Machine-learning estimates, not calculations

{"formula": "β-Ga2O3", "sg": "C2/m", "case": "Ag replacing a Ga atom paired with a Mo atom occupying a Ga site", "xc": "ML-predicted HSE06", "remark": "shallow levels aren't counted", "+1/0 level, VBM-referenced [eV]": 1.99}
{"formula": "monoclinic ZrO2", "case": "Ag on Zr's site next to Zn on Zr's site", "xc": "ML-HSE06", "remark": "shallow levels aren't counted", "transition level for -1/-2 relative to the VBM [eV]": 1.42}